TiAl(101) on top of ThO$_{2}$(110) (fluorite structure)
functional: ML-r2SCAN+rVV10 with HSE06 band edges
Schottky barrier height for electrons: 2.01 eV